Within ML-r2SCAN+rVV10 with HSE06 band edges, a film of cubic SrO(100) on orthorhombic HfGeTe4(010) is found to have a valence offset (film less substrate) of -1.18 eV.

Mg4MnO5 [C2/m] was studied in ML-r2SCAN+U, where its mean electron mass equals 0.37 m_e.

Interstitial H in SrHfO3 [I4/mcm] was studied in an ML model of the study of a defect (r2SCAN, against HSE06's band edges) (remark: further charges may be stable), where its defect's formation energy in mid-gap, under the growth that favours it equals 1.20 eV.

Sm4Ga2O9 [P2_1/c] was studied in ML-r2SCAN, where its energy of formation equals -3.23 eV/atom.